# Output of a DFT surrogate for known or invented materials

With ML-r²SCAN with HSE06's shift, we obtain for 52Ta$_2$O$_5$-48Nb$_2$O$_5$ glass (mol%) (remark: a learned potential made the glass; this method failed a lab check) an estimated Tauc gap of 4.29 eV. Calculations on amorphous Co79Mg21 oxide with ML-r²SCAN with HSE06's shift (remark: a learned potential made the glass; this method failed a lab check) yield an estimated Tauc gap of 3.68 eV. With ML-r²SCAN with HSE06's shift, we obtain for 68.4SiO$_2$-23Al$_2$O$_3$-8.6P$_2$O$_5$ glass (mol%) (remark: a learned potential made the glass; this method failed a lab check) an estimated Tauc gap of 6.82 eV. Calculations on amorphous Si74Al26 oxynitride with 50% N with ML-r²SCAN with HSE06's shift (remark: a learned potential made the glass; this method failed a lab check) yield an estimated Tauc gap of 5.19 eV. With ML-r²SCAN with HSE06's shift, we obtain for amorphous Al39Se48Hf13 (remark: a learned potential made the glass; this method failed a lab check) an estimated Tauc gap of 2.59 eV. Calculations on amorphous Sb10Te81Se9 with ML-r²SCAN with HSE06's shift (remark: a learned potential made the glass; this method failed a lab check) yield an estimated Tauc gap of 0.50 eV. Calculations on 55.5B$_2$O$_3$-26.4Al$_2$O$_3$-18.2SiO$_2$ glass (mol%) with ML-r²SCAN with HSE06's shift (remark: a learned potential made the glass; this method failed a lab check) yield an estimated Tauc gap of 7.22 eV. Calculations on In$_{0.6}$Mg$_{0.4}$O$_{0.994}$N$_{0.204}$ glass with ML-r²SCAN with HSE06's shift (remark: a learned potential made the glass; this method failed a lab check) yield an estimated Tauc gap of 2.14 eV.